Approximate values: calculated results with some random noise added.

At the approximate r2SCAN+rVV10 level, the interfacial work of separation for Fe₃Al(111) (Fm3̄m) covered by ZrGe(001) (Pnma) is 3.2 J/m^2.
Note on a film of W(110) on ZnAl₂O₄(001) (spinel type) (remark: this method failed a lab check: a work of adhesion's change between two substrates): interfacial work of separation with approximate r2SCAN+rVV10 is about 0.72 J/m^2.
Question: For Ti(0001) (P6₃/mmc) covered by YB₁₂(111) (Fm3̄m), what is the interfacial work of separation in approximate r2SCAN+rVV10? Answer: 7.57 J/m^2.
The interfacial work of separation for P63/mmc ZrNi3(10-10) on Pm-3m BaZrO3(100) (remark: this method failed a lab check: work of separation), according to approximate r2SCAN+rVV10, is 2.25 J/m^2.
If you need the interfacial work of separation for SiO₂(101̄0) (P3₂21) covered by YMg(110) (Pm3̄m) (remark: this method failed a lab check: work of separation), approximate r2SCAN+rVV10 gives 3.29 J/m^2.
The approximate r2SCAN+rVV10 value of the interfacial work of separation for P63/mmc PtSn(10-10) on P63/mmc GaSe(0001) (remark: this method failed a lab check: work of separation) is about 0.37 J/m^2.
